Machine-learning estimates, not calculations

At the ML-predicted HSE06 level, Mg on W's site next to interstitial N in 2H-WS2 [P63/mmc] (remark: shallow levels aren't counted) shows an energy of the +1/0 transition below the conduction band bottom of 1.46 eV.
According to ML-estimated HSE06, the Be interstitial adjacent to Mo on the Zr sublattice in monoclinic ZrO2 (remark: shallow levels aren't counted) has a +2/+1 level below the conduction band minimum of 1.34 eV.
According to estimated HSE06, an extra Mn atom between lattice sites as a nearest neighbour of the Sn_Hf substitutional defect in m-HfO2 (remark: shallow levels aren't counted) has a ε(-2/-3) measured down from the conduction band edge of 0.77 eV.
At the ML-predicted HSE06 level, the 1NN complex of Ga occupying one La site with an interstitial H atom in rhombohedral perovskite LaAlO3 (remark: shallow levels aren't counted) shows a +2/+1 level below the conduction band minimum of 5.28 eV.
At the estimated HSE06 level, a complex of antimony in place of one gallium atom and an extra, interstitial oxygen atom in β-Ga2O3 [C2/m] (remark: shallow levels aren't counted) shows a ε(0/-2) measured down from the conduction band edge of 0.04 eV.
At the ML-HSE06 level, B substituting for Zr next to N occupying one O site in HfZrO4 [Pc] (an ordered alloy) (remark: shallow levels aren't counted) shows a transition level below conduction band (+6/+4) of 4.51 eV.
At the ML-predicted HSE06 level, La on Zr's site next to interstitial O in zircon (ZrSiO4) (remark: shallow levels aren't counted) shows a CBM-referenced depth of ε(+1/0) of 5.76 eV.
At the surrogate HSE06 level, a complex of boron on the zinc site and substitutional tantalum on the zinc sublattice in wurtzite ZnO [P63mc] (remark: shallow levels aren't counted) shows a CBM-referenced depth of ε(+4/+3) of 1.09 eV.
According to surrogate HSE06, the Fe_Cu-N_O pair in cuprite Cu2O (remark: shallow levels aren't counted) has a +1/0 level below the conduction band minimum of 1.99 eV.
At the ML-predicted HSE06 level, Li on Al's site next to interstitial C in wurtzite AlN [P63mc] (remark: shallow levels aren't counted) shows a ε(-2/-4) measured down from the conduction band edge of 0.55 eV.